At the ML-DFT (r2SCAN) level, the (10-13) surface of Al4In7GaRh12 (space group P-3m1) shows a work function Φ of 4.64 eV. At the ML-r2SCAN+rVV10 level, amorphous Ta65Bi35 oxide (remark: a learned potential made the glass) shows a ΔE_form of -2.58 eV/atom. According to ML-DFT (r2SCAN), In8SiO14(1 0 1) (space group Pmc2_1) has a surface energy of 0.89 J/m². At the ML-DFT (r2SCAN) level, Sb2YInO6 (space group R3) (T = 300 K) shows a κ_lat without phonon-isotope scattering of 3.9 W m⁻¹ K⁻¹. At the ML-r2SCAN+rVV10 with HSE06 band edges level, NiAl(110) on NaCl(110) (rock salt structure) shows a Schottky barrier Φn of 3.05 eV. At the ML-r2SCAN+rVV10 level, monolayer phosphorene on Ga(010) shows an energy per unit area to separate the interface into unrelaxed slabs of 1.14 J/m². At the ML-DFT (r2SCAN) level, ZrTiAuO2 (space group C2/m) shows a bulk modulus of 169 GPa. According to ML-r2SCAN+U, Mg15Mn15V7WO41 (space group C2/c) has a bulk modulus of 167 GPa. According to ML-DFT (r2SCAN), Cd2Si9N9(0 1 0) (space group P-1) has a surface energy of 1.27 J/m². At the ML-r2SCAN with HSE06 band edges level, the titanium aluminide–germanium(001) interface (remark: this method failed a lab check) shows a Schottky barrier Φn of 0.43 eV. At the ML model of a learned potential level, Al0.51Si0.4Sc0.09O1.7 glass shows a mass density of 2.64 g cm⁻³. According to ML-r2SCAN+rVV10, InOF (space group P6_3mc) has a hole effective mass mp* of 3.04 m₀. According to ML-hybrid DFT (HSE06), Sr2ScCdBO6 (space group C2/m) has an E_form of -2.72 eV/atom. According to ML-DFT (r2SCAN), Hf2TaW2C5 (space group P3m1) has a modulus of rigidity of 214 GPa. At the ML-DFT (r2SCAN) level, amorphous SiO2/HfO2 with an oxide layer of 50% Th and 50% Sr (remark: a learned potential made the glass; this method failed a lab check; the HfO2 is largely crystalline) shows a gate threshold voltage shift of -0.808 V. At the ML-hybrid DFT (HSE06) level, an interstitial H atom in GaTaO4 (space group P2/c) (remark: further charges may be stable) shows a transition level ε(1+/0) measured from the VBM of 4.71 eV.